Na3SmTl2InGaBr10 (space group P2/m) / ML-HSE06 (remark: 4f levels left out) / predicted direct band gap 3.23 eV